Approximate values from a learned model for materials that may not exist (not first-principles results):

[ML-r2SCAN+U] BaMn4In7S4O24 in C2/m, at 300 K: phonon thermal diffusivity Dph = 0.86 mm²/s
[ML-r2SCAN+rVV10] CdCsErTe3 in Ccce, T/K = 300: phonon thermal diffusivity Dph = 0.94 mm²/s
[ML-r2SCAN+rVV10] cesium tetrachloroplatinate(II) (Cs2PtCl4) in P4/mmm, T/K = 300: phonon thermal diffusivity Dph = 0.64 mm²/s
[ML-r2SCAN+rVV10] RbGeSbBr6 in P-6, at 300 K: phonon thermal diffusivity Dph = 0.300 mm²/s
[ML-r²SCAN] Hf15Mg2Sn4O36 in P-1, at 300 K: phonon thermal diffusivity Dph = 1.50 mm²/s
[ML-r2SCAN+rVV10] K12P6RbSb2Zn3 in P-1, T/K = 300: phonon thermal diffusivity Dph = 0.52 mm²/s
[ML-r²SCAN] Mg3O2S in Immm, T/K = 300: phonon thermal diffusivity Dph = 4.6 mm²/s
[ML-r2SCAN+U] CoO6Sr3Y in P-1, T/K = 300: phonon thermal diffusivity Dph = 2.21 mm²/s
[ML-r²SCAN] La15GdO24 in C2, at 300 K: phonon thermal diffusivity Dph = 2.92 mm²/s
[ML-r2SCAN+U] CaCl12Cs4Ni3 in R-3m, T/K = 300: phonon thermal diffusivity Dph = 0.62 mm²/s
[ML-r2SCAN+U] La2MoO6Pb in P212121, T/K = 300: phonon thermal diffusivity Dph = 0.72 mm²/s
[ML-r2SCAN+rVV10] BaS2Sn in P21/c, T/K = 300: phonon thermal diffusivity Dph = 1.04 mm²/s
[ML-r2SCAN+U] F4MgPd in P21/c, T/K = 300: phonon thermal diffusivity Dph = 2.84 mm²/s
[ML-r²SCAN] Br3Ho5O10Se2 in C2/m, T/K = 300: phonon thermal diffusivity Dph = 0.58 mm²/s
[ML-r2SCAN+U] Na3(OH)Te in R3m, at 300 K: phonon thermal diffusivity Dph = 0.89 mm²/s
[ML-r2SCAN+rVV10] CsPS2Te in Immm, T/K = 300: phonon thermal diffusivity Dph = 0.54 mm²/s